Learned estimates of DFT results for materials that may not exist (not calculations).

When Sr3ScP3 (space group P21/c) is calculated with ML-r²SCAN+rVV10, the hole effective mass m_p* is 3.16 m0. When the β-AlIn0.25Ga0.75O3/β-Al0.75In0.5Ga0.75O3 heterojunction on a (−201) β-Ga2O3 substrate is calculated with an ML model of a dielectric-dependent hybrid + spin-orbit coupling (remark: this method failed a lab check), the hole barrier from β-AlIn0.25Ga0.75O3 into β-Al0.75In0.5Ga0.75O3 is -0.37 eV. We ran ML-HSE06 on monoclinic Sr7Cu8CdO16 (space group C2/m, monoclinic) and found that its estimated band gap E_g is 2.45 eV. We ran ML-r2SCAN on Zn7In4 (space group P-6m2) and found that its intraband plasma frequency is 7.31 eV. When the (10-1) surface of monoclinic Zn2SiPtO6 (space group P21/c, monoclinic) is calculated with an ML model of the study of adsorption in HSE06 (starting from r²SCAN's structures), the NH3 adsorption energy (HSE06) is -2.22 eV. When a neutral O vacancy defect (Vac_O) in triclinic Ga6As4O15 (space group P-1, triclinic) (O-rich) is calculated with ML-r2SCAN, the formation energy is 3.65 eV. We ran ML-r²SCAN+rVV10 with HSE06 band edges on Pt(111) on a Cu2O(111) (cuprite structure) substrate and found that its Φ_Bn is 1.19 eV. We ran ML-HSE06 on amorphous Si76La22Ti2 oxide (remark: a learned potential made the glass) and found that its estimated energy gap including band tails is 5.55 eV. We ran ML-r²SCAN+U on tetragonal BaMg2V2O8 (space group I41cd, tetragonal) and found that its E_f is -2.90 eV/atom. We ran ML-r2SCAN on amorphous La49Al27Bi24 oxide (remark: a learned potential made the glass) and found that its low-frequency dielectric constant is 20.5. When glassy P19Sb39Te42 is calculated with ML-r²SCAN+rVV10 (remark: a learned potential made the glass), the energy of formation is 0.05 eV/atom. We ran ML-HSE06 on rhombohedral Na3Ti2NbO8 (space group R-3, rhombohedral) and found that its low-frequency dielectric constant is 18.9. When a cubic SrTiO3(100)/rhombohedral Bi2Te2Se(0001) heterostructure is calculated with ML-r²SCAN+rVV10 with HSE06 band edges, the hole barrier from SrTiO3 into Bi2Te2Se is -1.25 eV. We ran ML-r²SCAN+rVV10 on a neutral Se vacancy defect (Vac_Se) in rhombohedral CdIn2Se4 (space group R-3m, rhombohedral) (Se-rich) and found that its formation energy is 1.55 eV. When monoclinic C6H14CuN2O6 (space group P21, monoclinic) is calculated with ML-r²SCAN+rVV10, the E_f is -0.58 eV/atom. When tetragonal Zr4ZnAs (space group P4/mcc, tetragonal) is calculated with ML-r2SCAN, the modulus of rigidity is 63 GPa. We ran ML-r²SCAN+rVV10 on TaReTe4 in bilayer form (remark: this method failed a lab check) and found that its work of separation is 0.347 J m-2. We ran ML-r²SCAN with hybrid band edges on an a-Sc0.9Sn0.1O1.55/GaP stack (remark: a learned potential made the glass; this method failed a lab check) and found that its conduction band offset (CBO, Sc0.9Sn0.1O1.55 relative to GaP) is 1.11 eV. When orthorhombic C6H4Ag2N8 (space group Pna21, orthorhombic) is calculated with ML-r²SCAN+rVV10, the electron effective mass is 4.8 m0. When a S vacancy defect (Vac_S) in tetragonal InSbS4 (space group I-4, tetragonal) is calculated with ML-HSE06 (remark: further charges may be stable), the (-/0) charge transition level above the VBM is 2.24 eV. We ran ML-HSE06 + spin-orbit coupling on the In0.3125Ga0.6875As0.375Sb0.625/In0.125Al0.75Ga0.125As0.1875Sb0.8125 heterojunction on a (001) InAs substrate (remark: this method failed a lab check) and found that its hole barrier from In0.3125Ga0.6875As0.375Sb0.625 into In0.125Al0.75Ga0.125As0.1875Sb0.8125 is 0.25 eV. When the (310) surface of MnSc2S4 (space group Fd-3m) is calculated with ML-RPBE, the RPBE adsorption energy of H is 0.29 eV. We ran ML-r2SCAN on the (311) surface of orthorhombic Ta7WRh16 (space group F222, orthorhombic) and found that its surface energy is 2.66 J m-2. When a film of tetragonal NbPd3(001) on orthorhombic Ir2Si(100), fit 3 is calculated with ML-r²SCAN+rVV10 (remark: this method failed a lab check), the work of separation is 5.27 J m-2.